Crystal  Method  Remark  Result
In₀.₁₂₅Al₀.₇₅Ga₀.₁₂₅As/GaAs₁₋ₓPₓ (x = 0.5625) heterojunction grown on GaAs(001)  ML-HSE06+SOC  this method failed a lab check  VBM of In₀.₁₂₅Al₀.₇₅Ga₀.₁₂₅As relative to GaAs₀.₄₃₇₅P₀.₅₆₂₅ -0.21 eV
In₀.₁₂₅Al₀.₈₇₅As₀.₀₆₂₅P₀.₉₃₇₅/In₀.₄₃₇₅Ga₀.₅₆₂₅As₀.₁₈₇₅P₀.₈₁₂₅ heterojunction grown on GaAs(110)  ML-HSE06+SOC  this method failed a lab check  VBM of In₀.₁₂₅Al₀.₈₇₅As₀.₀₆₂₅P₀.₉₃₇₅ relative to In₀.₄₃₇₅Ga₀.₅₆₂₅As₀.₁₈₇₅P₀.₈₁₂₅ -0.49 eV
ZnₓCd₁₋ₓSe (x = 0.6875)/GaAs₁₋ₓPₓ (x = 0.3125) heterojunction grown on Ge(110)  ML-HSE06+SOC  this method failed a lab check  VBM of Zn₀.₆₈₇₅Cd₀.₃₁₂₅Se relative to GaAs₀.₆₈₇₅P₀.₃₁₂₅ -0.68 eV
InₓGa₁₋ₓAs (x = 0.4375)/In₀.₆₈₇₅Al₀.₂₅Ga₀.₀₆₂₅As₀.₉₃₇₅P₀.₀₆₂₅ heterojunction grown on InP(110)  ML-HSE06+SOC  this method failed a lab check  VBM of In₀.₄₃₇₅Ga₀.₅₆₂₅As relative to In₀.₆₈₇₅Al₀.₂₅Ga₀.₀₆₂₅As₀.₉₃₇₅P₀.₀₆₂₅ 0.11 eV